Wherever a method is named below, the value is a machine-learned estimate of what it would give, not a calculation or measurement. Some random noise has been added.

At the ML-predicted HSE06 level, the total binding energy (energy released on assembling the neutral cluster from isolated neutral defects) for a monovacancy with three As and one N substituted in its first shell in Si (Fd-3m) is 8.1 eV.
[ML-predicted HSE06] The neutral-pair binding energy for the Sr-on-Si substitution in the first coordination shell of a single Fe atom replacing Si in Si (Fd-3m) is 2.2 eV.
For SiGe (F-43m) containing substitutional Sr on the Si site and substitutional B on the Si site as nearest neighbours (remark: all defects neutral), we find the ML-predicted HSE06 binding energy to be about 0.7 eV.
We report the ML-predicted HSE06 pairwise binding energy for SiGe with one Ru atom in place of a host Ge atom sitting right next to Cd on the Si sublattice (remark: all defects neutral) as 0.2 eV.
In ML-predicted HSE06, the neutral-interstitial binding energy associated with the Ag_i defect trapped by a single P3V defect in germanium is 3.8 eV.
Going by ML-predicted HSE06, the pair stabilization energy (energy saved by combining two neutral defects into a neutral complex) for the first-neighbour pair formed by Cr occupying one Ge site and Ta at an interstitial site in SiGe (F-43m) should be 2.6 eV.
For reference, the ML-predicted HSE06 defect binding energy (pair and separate parts all uncharged, positive means bound) for silicon with Ag at an interstitial site sitting right next to an extra O atom between lattice sites is 0.17 eV.
According to ML-predicted HSE06, the neutral-pair binding energy (positive when the pair is more stable than its separate neutral parts) for one Pt atom in an interstitial position next to substitutional Ca on the Si site in Si equals 2.9 eV.
Note that the ML-predicted HSE06 binding energy (cost of moving the two defects far apart, all species neutral) for the 1NN complex of a single C atom replacing Si with substitutional Se on the Si site in SiGe is 0.1 eV.
For the binding energy (cost of moving the two defects far apart, all species neutral) for the Ag_Ge substitutional defect adjacent to interstitial Au in germanium, the ML-predicted HSE06 value is about 1.13 eV.
The ML-predicted HSE06 result for the association energy (energy released on pairing, with all species neutral) of substitutional P on the Si site next to one Na atom in place of a host Ge atom in SiGe (F-43m) is 2.15 eV.
The value we adopt for the ML-predicted HSE06 sequential binding energy (energy with which the preformed neutral cluster holds one further neutral interstitial) of Si (Fd-3m) containing the Sc interstitial attached to a complex of one vacancy and three S on adjoining lattice sites is about 2.7 eV.
The ML-predicted HSE06 data give the incremental interstitial binding energy for the defect in germanium made by adding the Li interstitial to a single CV defect (remark: all defects neutral) as 2.9 eV.
For the interstitial trapping energy for a vacancy decorated with two N on adjacent substitutional sites in Ge after capturing a single S interstitial (remark: all defects neutral), the ML-predicted HSE06 value is about 4.1 eV.
